# Approximate values from a learned model for known or invented materials (not first-principles results)

In$_{2}$GaFe$_{2}$TeO$_{9}$ [Cmmm]
functional: ML-r2SCAN+U
E(next same-spin CB) − E(lowest CB): 0.7 eV

ordered In$_{0.25}$Ga$_{0.75}$Co [R$\bar{3}$m]
functional: ML-r²SCAN
Pugh ratio (K/G): 2.0